Estimates for ideal, clean interfaces

{"compound": "P21/m TaSe3(001) on R-3m BaGeF6(01-12)", "method": "ML-predicted r2SCAN+rVV10", "remark": "this method failed a lab check: work of separation", "work of separation per unit area [J m-2]": 0.25}
{"compound": "P4/mmm MnIr(110) on Fm-3m PtIn2(111)", "method": "ML-predicted r2SCAN+rVV10", "work of separation per unit area [J m-2]": 2.74}
{"compound": "Im-3m W(111) on R-3m RbErO2(0001)", "method": "ML-predicted r2SCAN+rVV10", "remark": "this method failed a lab check: work of separation", "work of separation per unit area [J m-2]": 0.43}
{"compound": "zircon-type HfSiO4(101) with a hexagonal Zr(0001) overlayer", "method": "ML-predicted r2SCAN+rVV10", "remark": "this method failed a lab check: work of separation", "work of separation per unit area [J m-2]": 2.02}